ML-HSE06 with spin–orbit coupling gives the AlAsP (50% P)/AlPSb (6.25% Sb) heterojunction (substrate: Al0.375Ga0.625As(001)) (remark: this method failed a lab check) a VBO (AlAs0.5P0.5 − AlP0.9375Sb0.0625) of -0.1 eV. ML-r2SCAN meta-GGA predicts that Mn9In2Ni24Ru3 in Pnnn has an ωp of 3.2 eV. ML-HSE06 hybrid DFT gives AgBe2GaS4 in I-4 an estimated electronic band gap of 3.5 eV. an ML model of a dielectric-dependent hybrid with spin–orbit coupling gives the Ca0.5Pb0.5TiO3/K0.5Na0.5SbO3 heterojunction (substrate: NdScO3(001)) (remark: this method failed a lab check) a CBO (K0.5Na0.5SbO3 − Ca0.5Pb0.5TiO3) of -1.9 eV. an ML model of the study of a defect (r²SCAN, against HSE06's band edges) predicts that P on S's site in Y3GaS6 in Cmc21 (remark: further charges may be stable) has a defect formation enthalpy at mid-gap EF under the growth conditions most favourable to the defect of 1.4 eV. ML-r²SCAN+rVV10 predicts that the CsAuCl3(112) [I4/mmm]/NaBr(110) [Fm-3m] interface (remark: this method failed a lab check) has an ideal work of separation (W_sep) of 0.3 J m-2. ML-r²SCAN+rVV10 with HSE06 band edges gives a SrTe(100) [Fm-3m]/SrZrO3(001) [Pnma] junction, coincidence cell 3 a VBO (SrTe − SrZrO3) of 2.7 eV. ML-r2SCAN meta-GGA gives BaSr5Ca4Mg2Te12 in R3m an average LTC at room temperature excluding isotope scattering, from r2SCAN Boltzmann transport calculations of 2.3 W/m·K. ML-r²SCAN+rVV10 gives Y15As5Sb4Se76 glass (remark: a learned potential made the glass) an elastic modulus of 22 GPa. ML-HSE06 with spin–orbit coupling predicts that InAs0.8125Sb0.1875/AlAs0.0625Sb0.9375 on InP(001) (remark: this method failed a lab check) has a CBO (AlAs0.0625Sb0.9375 − InAs0.8125Sb0.1875) of 1.0 eV. ML-r²SCAN+rVV10 with HSE06 band edges predicts that substitutional tin on the indium site (Sn_In) in Sr3In2P4 in Pnnm (remark: further charges may be stable) has an E(0/-) - E_VBM of 1.3 eV. ML-r²SCAN+rVV10 gives Pt3Sn(111) in contact with diamond-structured C(001) (remark: this method failed a lab check) a separation work of 3.2 J m-2. ML-r2SCAN meta-GGA predicts that the (10-14) Ba3Pd2S surface in P63/mmc has an E_surf of 0.5 J m-2. ML-r2SCAN meta-GGA gives Am4TaZnBr6O5 in F222 an average linear thermal expansion coefficient at room temperature of 16 10⁻⁶/K. ML-r²SCAN+rVV10 gives the (0001) surface of TlPuBr6 in R-3 an E_surf of 0.1 J m-2. ML-r²SCAN+rVV10 predicts that amorphous P84N16 at 2.753 g/cm³ (remark: a learned potential made the glass) has an elastic modulus of 122 GPa. ML-r²SCAN+rVV10 predicts that BL SiSe2 (remark: this method failed a lab check) has a work of adhesion (Wad) of 0.25 J m-2. ML-r²SCAN+rVV10 with HSE06 band edges predicts that Ru(0001) on CaO(001) (rock salt structure) has an electron barrier height of 2.8 eV. ML-HSE06 hybrid DFT gives Co7NiSe16 in I422 an estimated electronic band gap of 0.0 eV. ML-r²SCAN and r²SCAN+rVV10 gives Na2FeI4 in Amm2 a static dielectric constant ε0 of 7. ML-HSE06 hybrid DFT gives K3La2CeS6 in C2/m an estimated electronic band gap of 3.0 eV. ML-r2SCAN meta-GGA gives BiCd2PaO6 in R3 (remark: without LO-TO splitting) a maximum zone-center phonon frequency (no LO-TO splitting) of 646 cm-1. ML-r2SCAN meta-GGA gives Ta8In in I4/mmm a modulus of rigidity of 62 GPa. ML-r²SCAN+rVV10 with HSE06 band edges predicts that CuAu(101) in contact with MgAl2O4(001) has an electron barrier height of 3.6 eV.